Estimates from a network trained on simulations for materials that may not exist (not simulated directly)

* PdSnP [Fm-3m]: ML-r2SCAN visible light transmittance of a 10 nm film 19.5 %
* La8Co2Ir [C2/m]: ML-r2SCAN visible light transmittance of a 10 nm film 23.1 %
* Zr2MgGa [P4/mmm]: ML-r2SCAN visible light transmittance of a 10 nm film 25.5 %
* Y2Rh3ZnIn2 [P3m1]: ML-r2SCAN visible light transmittance of a 10 nm film 27.8 %
* La2Al3 [P4/m]: ML-r2SCAN visible light transmittance of a 10 nm film 19.5 %
* CaF13 [Fm-3c]: ML-r2SCAN visible light transmittance of a 10 nm film 97 %
* ScTi4N6 [Cmcm]: ML-r2SCAN visible light transmittance of a 10 nm film 51.7 %
* CaMg2Si4 [C2/c]: ML-r2SCAN visible light transmittance of a 10 nm film 24.7 %
* Sc3BeB3S [P3m1]: ML-r2SCAN visible light transmittance of a 10 nm film 35.0 %
* Ca2Pt5InB2 [P4/mbm]: ML-r2SCAN visible light transmittance of a 10 nm film 30.9 %
* SrLaI4 [C2/c]: ML-r²SCAN+rVV10 visible light transmittance of a 10 nm film 87.0 %
* YMgNi2In [I-4m2]: ML-r2SCAN visible light transmittance of a 10 nm film 28.2 %
* Ba2Zr3Al5Ge [P-6m2]: ML-r2SCAN visible light transmittance of a 10 nm film 24.0 %
* Na3LaZr2Pd4 [C2/m]: ML-r2SCAN visible light transmittance of a 10 nm film 37.0 %
* Ta3V3Ir2 [Pmm2]: ML-r2SCAN visible light transmittance of a 10 nm film 11.0 %
* Sc2NbRh9 [P4/mmm]: ML-r2SCAN visible light transmittance of a 10 nm film 17.1 %
* Al10Zn14InAg15 [P4mm]: ML-r2SCAN visible light transmittance of a 10 nm film 17.2 %
* Y5Pd2Te [I4/mcm]: ML-r2SCAN visible light transmittance of a 10 nm film 40.7 %
* Gd2Hf6Zn2Os [P4/m]: ML-r2SCAN visible light transmittance of a 10 nm film 23.5 %
* Sc7S3B2 [Cmmm]: ML-r2SCAN visible light transmittance of a 10 nm film 39.4 %
* Zr3Ga5CuRu4Pt2 [P4/nmm]: ML-r2SCAN visible light transmittance of a 10 nm film 20.3 %
* NpFe7NiGe2 [I-4m2]: ML-r2SCAN visible light transmittance of a 10 nm film 21.7 %
* MgPdAs [P63mc]: ML-r2SCAN visible light transmittance of a 10 nm film 50.9 %
* CuZn2In [Amm2]: ML-r2SCAN visible light transmittance of a 10 nm film 11.6 %